Within ML-DFT-r2SCAN, a neutral Se vacancy in Ba3InAlSe6 in R3m (Se-rich) is found to have a defect formation energy of 2.19 eV.
A neutral Bi vacancy in La2MgBi in P4/mmm (Bi-rich) was studied in ML-DFT-r2SCAN, where its defect formation energy equals 3.25 eV.
A neutral Ga vacancy in Fe2Ga2Ge in P-3m1 (Ga-rich) was studied in ML-DFT-r2SCAN, where its defect formation energy equals 1.29 eV.
Within ML-DFT-r2SCAN, a neutral oxygen-site vacancy (VO) in Rb2GeTeO6 in R3 (O-rich) is found to have a defect formation energy of 2.56 eV.
A neutral Au vacancy in MnAgAu2 in I-4m2 (Au-rich) was studied in ML-DFT-r2SCAN, where its defect formation energy equals 1.08 eV.
A neutral vacancy (VPt) in Pt in P6_3/mmc (Pt-rich) was studied in ML-DFT-r2SCAN, where its defect formation energy equals 0.57 eV.
A neutral tellurium-site vacancy (VTe) in Te2SeO3 in P-6m2 (Te-rich) was studied in ML-r2SCAN+rVV10, where its defect formation energy equals 1.35 eV.
A neutral nickel-site vacancy (VNi) in NiTe in P6_3/mmc (Ni-rich) was studied in ML-DFT-r2SCAN, where its defect formation energy equals 0.04 eV.
A neutral barium-site vacancy (VBa) in Ba2Gd4GeO10 in C2/c (Ba-rich) was studied in ML-DFT-r2SCAN, where its defect formation energy equals 8.29 eV.
Within ML-DFT-r2SCAN, a neutral O vacancy in MgZnTi2O6 in R3 (O-rich) is found to have a defect formation energy of 5.66 eV.
Within ML-DFT-r2SCAN, a neutral O vacancy in ZnAl12O19 in P63/mmc (O-rich) is found to have a defect formation energy of 6.32 eV.
A neutral O vacancy in Ca3(BO3)2 in R-3c (O-rich) was studied in ML-DFT-r2SCAN, where its defect formation energy equals 6.53 eV.